# ML estimates for materials that may not exist

Ca3Ge4 (space group P63/m), Al on Ge's site, in the growth that favours it most
functional: ML-r2SCAN with HSE06 band edges
remark: further charges may be stable
formation energy with Fermi level in mid gap: 0.68 eV

CuZn2AlTe4 (space group I-42m), Sc on Cu's site, in the growth that favours it most
functional: ML-r2SCAN+rVV10 with HSE06 band edges
remark: further charges may be stable
formation energy with Fermi level in mid gap: 2.53 eV

La2WO6 (space group P212121), Zr on La's site, in the growth that favours it most
functional: ML-r2SCAN with HSE06 band edges
remark: further charges may be stable
formation energy with Fermi level in mid gap: -0.30 eV

ZrSi2O6 (space group C2/c), interstitial Li
functional: an ML model of the study of a defect (r2SCAN, against HSE06's band edges)
remark: further charges may be stable
defect's formation energy in mid-gap, under the growth that favours it: -0.88 eV

orthorhombic Sb6As4OsSeO12 (space group P212121, no. 19), Te dopant on an As site (Te_As)
functional: an ML model of the study of a defect (r2SCAN+rVV10, against HSE06's band edges)
remark: further charges may be stable
defect's formation energy in mid-gap, under the growth that favours it: 1.39 eV

orthorhombic CuPtO2 (space group Cccm, no. 66), interstitial Pt (Pt_i), under the most favorable growth conditions for the defect
functional: ML-r2SCAN with HSE06 band edges
remark: further charges may be stable
formation energy with Fermi level in mid gap: 3.96 eV

SrCoSc2S6 (space group P63/mcm), Co on Sr's site, in the growth that favours it most
functional: ML-r2SCAN with HSE06 band edges
remark: further charges may be stable
formation energy with Fermi level in mid gap: 1.84 eV

ZrO2 (space group P21/c), Nb on Zr's site, in the growth that favours it most
functional: ML-r2SCAN with HSE06 band edges
remark: further charges may be stable
formation energy with Fermi level in mid gap: -0.25 eV

orthorhombic SrNb2O4 (space group Pmm2, no. 25), Co dopant on a Sr site (Co_Sr), under the most favorable growth conditions for the defect
functional: ML-r2SCAN with HSE06 band edges
remark: further charges may be stable
formation energy with Fermi level in mid gap: 1.90 eV

monoclinic KNa5I6 (space group C2/m, no. 12), Na antisite on the I site (Na_I)
functional: an ML model of the study of a defect (r2SCAN+rVV10, against HSE06's band edges, with one trapped carrier's self-interaction removed)
remark: further charges may be stable
defect's formation energy in mid-gap, under the growth that favours it: 0.91 eV

BeSiB2As4 (space group I-4), interstitial H
functional: an ML model of the study of a defect (r2SCAN, against HSE06's band edges)
remark: further charges may be stable
defect's formation energy in mid-gap, under the growth that favours it: 2.37 eV

CuCdGaS3 (space group P-4), Ga on Cu's site, in the growth that favours it most
functional: ML-r2SCAN with HSE06 band edges
remark: further charges may be stable
formation energy with Fermi level in mid gap: 0.80 eV